Estimated by a model fitted to DFT

With estimated r2SCAN+rVV10, we obtain for P63/mmc V2AlC(0001) on R-3c Al2O3(0001) (remark: this method failed a lab check: work of separation) a work per unit area to separate the interface into two free surfaces of 2.73 J/m^2.